Properties predicted by machine learning for materials that may not exist (not simulated directly):

| crystal | symmetry | method | remark | result |
|---|---|---|---|---|
| VCoSi/Si(111) contact | - | ML-r2SCAN with HSE06 band edges | this method failed a lab check | n-SBH 0.52 eV |
| Ag1 Al2 Ca1 Ga2 | P-3m1 | ML-r2SCAN, quasi-harmonic to first order | - | mean linear thermal expansion coefficient at 300 K from r2SCAN 19.4 ×10⁻⁶ K⁻¹ |